Output of a DFT surrogate for possibly hypothetical materials.

When RbBaLuSeO6 (F-43m, No. 216) is calculated with ML-r2SCAN (remark: without LO-TO splitting), the highest zone-center phonon frequency is 725 cm⁻¹.

We ran ML-r2SCAN+rVV10 on amorphous Zr0.51Sr0.27Al0.17La0.05O0.844N0.517 (remark: a learned potential made the glass) and found that its formation energy is -2.68 eV/atom.

When C17H13FO4S (P1, No. 1) is calculated with ML-r2SCAN+rVV10, the mean electron effective mass is 8.3 electron masses.

When MnFeCo2Al4 (R-3m) is calculated with ML-r2SCAN, the bulk modulus is 136 GPa.

We ran ML-HSE06 on Sr4CoAs2O2 (C2, No. 5) and found that its electronic permittivity is 6.18.

When β-(AlxGa1−x)2O3 (x = 0.375)/β-(InxGa1−x)2O3 (x = 0.125) on a (−201) β-AlGaO3 substrate is calculated with an ML model of a dielectric-dependent hybrid + spin-orbit coupling (remark: this method failed a lab check), the electron barrier from the first layer into the second is -0.73 eV.

When β-Al0.25In0.25Ga1.5O3/β-(InxGa1−x)2O3 (x = 0.125) on a (−201) β-Al0.75Ga1.25O3 substrate is calculated with an ML model of a dielectric-dependent hybrid + spin-orbit coupling (remark: this method failed a lab check), the electron barrier from the first layer into the second is -0.16 eV.

We ran ML-r2SCAN+rVV10 on cubic LaRh2 (111) on tetragonal CuInSe2 (101) (remark: this method failed a lab check) and found that its work of separation is 2.22 J/m².

We ran ML-r2SCAN+rVV10 with HSE06 band edges on Zn(0001) on LaOCl(001) (matlockite structure) and found that its electron barrier is 1.71 eV.

When Ca3Y6Ag2Sn4 (R-3, No. 148) is calculated with ML-r2SCAN, the resistivity at 300 K is 149 μΩ cm.

We ran ML-r2SCAN on CsScSeS (R3m, No. 160) and found that its bulk modulus is 47.7 GPa.

We ran ML-r2SCAN on Tl2Ca2O5 (Cmc21, No. 36) and found that its shear modulus is 36.5 GPa.

When AgNbO3/NaTaxSb1−xO3 (x = 0.25) on a (001) K0.5Ag0.5Ta0.75Sb0.25O3 substrate is calculated with an ML model of a dielectric-dependent hybrid + spin-orbit coupling (remark: this method failed a lab check), the electron barrier from the first layer into the second is 0.25 eV.

When Ru(0001) on Sc-ended ScB2(0001) (aluminium diboride structure) is calculated with ML-r2SCAN+rVV10 (remark: this method failed a lab check), the work of separation is 4.64 J/m².

When SrScS2F (P4/nmm, No. 129) is calculated with ML-HSE06, the electronic permittivity is 4.93.

When bcc V (111)/cubic GaSb (100) is calculated with ML-r2SCAN+rVV10 with HSE06 band edges (remark: this method failed a lab check), the electron barrier is 0.47 eV.

We ran ML-HSE06 on amorphous As22Ge18S60 (remark: a learned potential made the glass) and found that its estimated gap without tail states is 2.86 eV.

When amorphous Zr62Bi38 oxide is calculated with ML-r2SCAN (remark: a learned potential made the glass), the static dielectric constant is 25.5.

When TiNi2Ga/ZnS (001) is calculated with ML-r2SCAN with HSE06 band edges (remark: this method failed a lab check), the electron barrier is 1.05 eV.

We ran ML-HSE06 + spin-orbit coupling on In0.875Al0.125As0.0625P0.9375/GaAs1−xSbx (x = 0.5) on a (110) InP substrate (remark: this method failed a lab check) and found that its hole barrier from the first layer into the second is -0.84 eV.

When Al0.5Ga0.5Sb/In0.625Al0.375P0.6875Sb0.3125 on AlAs0.1875Sb0.8125(001) is calculated with ML-HSE06 + spin-orbit coupling (remark: this method failed a lab check), the hole barrier from the first layer into the second is 0.39 eV.

When Pt (111) deposited on SnO (001) (litharge structure) is calculated with ML-r2SCAN+rVV10 (remark: this method failed a lab check), the work of separation is 2.31 J/m².

We ran ML-r2SCAN on zinc tin nitride (P3m1, No. 156) (temperature: 300) and found that its mean lattice thermal conductivity with one isotope of each element at 300 K by the Boltzmann equation in r2SCAN is 7.2 W/(m K).

When Rb3MnH5 (I4/mcm, No. 140) is calculated with ML-r2SCAN and HSE06, the static dielectric constant is 8.3.

When Be2GeSiN4 (C2) is calculated with ML-r2SCAN (remark: without LO-TO splitting), the highest zone-center phonon frequency is 907 cm⁻¹.

We ran ML-r2SCAN+rVV10 on Ca2Mg2As3 (C2/m, No. 12) and found that its shear modulus is 36.4 GPa.

We ran ML-r2SCAN on HfSc10Ni12Rh3 (Pnma, No. 62) and found that its formation energy is -0.57 eV per atom.

When NiInCr4S8 (P-3m1, No. 164) is calculated with ML-r2SCAN and PBEsol+U, the static dielectric constant is 14.5.

When Mg2Ti3O8 (P63mc, No. 186) is calculated with ML-r2SCAN+U, the bulk modulus is 152 GPa.

We ran ML-HSE06 on a learned potential's paths on Cu diffusing interstitially in K3Ba3Cu3O7 (P21, No. 4) (ion charge: 1, path: the easiest) and found that its migration barrier is 0.53 eV.

We ran ML-HSE06 on RbMgMoF6 (Cm, No. 8) and found that its electronic permittivity is 2.08.

When Mg3Zr3Al12Zn4Ni32 (P2/m, No. 10) is calculated with ML-r2SCAN, the plasma frequency is 2.78 eV.